Calculated results with some random noise added

{"compound": "SiC", "space_group": "P63mc", "system": "Cl interstitial [+1], 4H", "method": "approximate HSE06", "kinetic barrier to long-range diffusion (within the (0 0 1) plane) [eV]": 2.87}
{"compound": "monoclinic HfO2", "system": "S on O's site next to Y on Hf's site", "method": "approximate HSE06", "remark": "S_O–Y_Hf(+7) may not be converged; the host may rearrange around S_O–Y_Hf(+5); S_O–Y_Hf(+5) may not be converged; a level of S_O–Y_Hf may be missing", "+7/+5 level, VBM-referenced [eV]": 0.08}